Estimated by a model fitted to DFT

surrogate r²SCAN gives interstitial vanadium diffusion in lithium tantalate (LiTaO₃) (space group R3c, no. 161) (rhombohedral, q = 0) a migration barrier of 1.56 eV. ML-predicted r²SCAN gives interstitial He diffusion in zinc telluride (ZnTe) (q = 0) a migration barrier of 0.68 eV. surrogate HSE06 gives the complex formed by a Ta-on-Zr substitution and Fe in an interstitial position in monoclinic zirconia (space group P2₁/c, no. 14) an association energy (energy cost of separating the pair) for E_F at midgap of -0.15 eV. surrogate HSE06 predicts that Re on La's site next to interstitial Li in rhombohedral LaAlO3 (space group R-3c) (remark: shallow levels aren't counted) has an acceptor level (−1/0) above E_v of 4.78 eV. ML-estimated HSE06 gives Ga on F's site next to interstitial N in CaF2 (space group Fm-3m) (remark: shallow levels aren't counted) a transition level (+3/+5) above E_v of 1.69 eV. ML-predicted HSE06 gives the complex formed by a W-on-Hf substitution and Li in an interstitial position in monoclinic hafnium oxide (space group P2₁/c, no. 14) (remark: shallow levels aren't counted) a transition level (−2/0) below E_c of 0.55 eV. estimated r²SCAN predicts that interstitial Mo diffusion in carbon (C) (space group Fd-3m, no. 227) (diamond-cubic, q = +1) has a migration barrier of 2.98 eV. estimated HSE06 gives the complex formed by a Mo-on-W substitution and vanadium in an interstitial position in 2H-tungsten diselenide an association energy (energy cost of separating the pair) for neutral pair from neutral constituents of 0.05 eV. ML-estimated HSE06 predicts that the complex formed by a Ti-on-Ga substitution and a Ti-on-Ga substitution in gallium phosphide (GaP) (remark: shallow levels aren't counted) has a double donor level (+1/+2) above E_v of 0.55 eV. ML-predicted HSE06 gives the complex formed by an In-on-Ga substitution and Fe in an interstitial position in gallium nitride (GaN) an association energy (energy cost of separating the pair) for In_Ga⁰ + Feᵢ⁺² → (In_Ga–Feᵢ)⁺² of 0.04 eV. ML-predicted HSE06 predicts that Pt on Si's site next to interstitial Si in diamond cubic Si (space group Fd-3m) has an association energy (energy cost of separating the pair) for Pt_Si⁰ + Siᵢ⁰ → (Pt_Si–Siᵢ)⁰ of 2.51 eV. ML-estimated HSE06 gives Sb on C's site next to Sc on Si's site in 4H-SiC (space group P63mc) an association energy (energy cost of separating the pair) for Sb_C⁺² + Sc_Si⁰ → (Sb_C–Sc_Si)⁺² of 1.26 eV. ML-predicted HSE06 gives Zn on Ga's site next to interstitial N in zinc-blende GaAs (space group F-43m) an association energy (energy cost of separating the pair) for E_F at the VBM of 0.65 eV. ML-estimated HSE06 gives the complex formed by an In-on-Si substitution and F in an interstitial position in zinc-blende Si₀.₅Ge₀.₅ (space group F-43m, no. 216) (an ordered alloy) (remark: shallow levels aren't counted) a transition level (−2/0) above E_v of 0.69 eV. surrogate HSE06 gives the complex formed by Ni in an interstitial position and vanadium in an interstitial position in A-type lanthanum oxide (remark: shallow levels aren't counted) a double acceptor level (−2/−1) above E_v of 5.01 eV. ML-HSE06 predicts that the complex formed by a Fe-on-Hf substitution and a Te-on-O substitution in hafnon (hafnium silicate) has an association energy (energy cost of separating the pair) for neutral pair from neutral constituents of 2.35 eV.